Formula	Theory	Remark	Interfacial work of separation [J/m2]
MgAl2O4 (110) (Fd-3m) with a Mo3Si (100) (Pm-3n) overlayer	ML-r²SCAN+rVV10	this method failed a lab check	1.87
Fm-3m Ag(110) on P-31m Li2ZrF6(10-11)	ML-r²SCAN+rVV10	this method failed a lab check	0.29
P42/n Hf3Ge(100) on Pmc21 AlInN2(010) [wurtzite (10-10)]	ML-r²SCAN+rVV10	this method failed a lab check	3.62
Pb3O4 (100) (Pbam) with an AuSn (0001) (P63/mmc) overlayer	ML-r²SCAN+rVV10	this method failed a lab check	1.08
K (100) (Im-3m) with a TaP (001) (I41md) overlayer, lattice match 4	ML-r²SCAN+rVV10	this method failed a lab check	1.17
I-42m Cu2ZnGeSe4(001) on Fm-3m Co2FeAl(110)	ML-r²SCAN+rVV10	this method failed a lab check	1.68
Si (100) (Fd-3m) with a Ti2O (0001) (P-3m1) overlayer, lattice match 2	ML-r²SCAN+rVV10	this method failed a lab check	3.77
Mo3Te4 (11-20) (R-3) with a Ni3N (0001) (P6322) overlayer	ML-r²SCAN+rVV10	this method failed a lab check	1.93